Machine-learning estimates for known or invented materials (not first-principles results):

Formula	Functional	Shortest nearest-neighbor distance across the interface [Å]
RbTbS₂(10-14) on a MgBr₂(0001) substrate, coincidence cell 2	ML-r2SCAN+rVV10	3.52
cubic PbTiO₃(100) on a SiO₂(110) [I-42d] substrate	ML-r2SCAN+rVV10	1.66